Estimates, from a fitted model

For each compound: ML-estimated band-gap energy [eV]; ML-estimated bulk modulus [GPa]; ML-estimated room-temperature thermal conductivity [W/(m K)]; ML-estimated hardness [GPa]
CaOs1.85Ru0.15O6 0.13 110 6.6 6.6
KSi2Sb3 0.87 27 3.68 2.6
Ca5V4O15 3.14 71 2.79 5.1
P-3m1 HfGa4C4 1.12 160 7.7 10
Li2Cu2Te0.98Re0.02O6 (C2/m, monoclinic) 2.32 90 3.21 4.9
Rb2BaSnSe4 2.54 19 0.74 1.1
Mn0.22Ca0.78Se 2.80 53 2.82 2.2
CoO6TeV (P4_2nm, tetragonal) 1.87 100 3.12 6.9
LiY(TeO3)2 3.86 48 1.47 4.1
Ga0.97In0.03As 1.36 72 19.7 6.5
Be0.26Zn0.74O (P6_3mc, hexagonal) 4.11 160 16.6 6.6
K2PdBr2.18Cl1.82 1.71 14 1.09 0.75
CuGa0.76Cr0.24O2 (R-3m, rhombohedral) 2.68 180 3.75 6.9
NaAg2O3 1.36 53 3.39 2.9
Li2MgMn3Se8 0.88 49 1.40 2.0
NbAgSe2S7 1.57 21 1.29 1.5